ML-r²SCAN+U and HSE06 gives CuMgF₄ (C2/m) a static dielectric constant of 5.3.
ML-HSEsol gives LuMgAuTe₃ (R3m) a static dielectric constant of 13.
ML-r²SCAN and r²SCAN+rVV10 gives Rb8NaBiAu3Br27 (C2) a static dielectric constant of 7.
ML-r²SCANh gives PbSiO₃ (Pm3̄m) a static dielectric constant of 79.
ML-r2SCAN predicts that SrSnB₂P₂O₇F₆ (C2) has a static dielectric constant of 10.
ML-r²SCAN+U and HSE06 gives Fe(VO)₂(PO₄)₂·4H₂O (I4/m) a static dielectric constant of 7.
ML-r²SCAN and r²SCAN+rVV10 gives C₁₄H₂₃NOSi (P1̄) a static dielectric constant of 3.6.
ML-r²SCAN and r²SCAN+rVV10 gives MgBeTe₂ (I4̄2d) a static dielectric constant of 8.
ML-r2SCAN predicts that ThTiO₄ (I4₁/a) has a static dielectric constant of 24.
ML-r²SCAN+rVV10 and HSE06 predicts that Eu4OCl6 (P63mc) has a static dielectric constant of 8.
ML-r2SCAN predicts that Sr₁₀(VO₄)₆S (P3̄) has a static dielectric constant of 13.
ML-r²SCAN+U and HSE06 gives HgFeF₅ (C2/c) a static dielectric constant of 10.
ML-r2SCAN gives BaScO₂(TeO₄) (P2₁/c) a static dielectric constant of 12.
ML-r²SCAN+U and HSE06 gives CrOF3 (P41) a static dielectric constant of 5.7.
ML-HSEsol predicts that Ba₄Na₄Se₂SO₇ (Pca2₁) has a static dielectric constant of 12.
ML-PBEsol+U predicts that Ba5ZrN4F2 (Amm2) has a static dielectric constant of 23.
ML-r²SCAN+U and HSE06 predicts that FeCr(VO₄)₂ (Cc) has a static dielectric constant of 13.
ML-r²SCAN+U and PBEsol+U predicts that La₂YBi₃O₉ (Cm) has a static dielectric constant of 29.
ML-r²SCAN and r²SCAN+rVV10 predicts that Sr2Ag4Sn2Sb2Te3S11 (Ima2) has a static dielectric constant of 18.
ML-r²SCANh gives KGeTaO5 (C2/c) a static dielectric constant of 20.
ML-PBEsol+U gives LiSc₆VSn₂O₁₅ (I4̄) a static dielectric constant of 18.
ML-HSE06 gives NaSCN·2H₂O (C2/c) a static dielectric constant of 4.8.
ML-r²SCAN+U and HSE06 gives Ca₃Mn₄Zn₂F₁₈ (P2₁/c) a static dielectric constant of 9.
ML-r²SCAN and HSE06 predicts that Cu₅FeSc₆O₁₃ (P3m1) has a static dielectric constant of 14.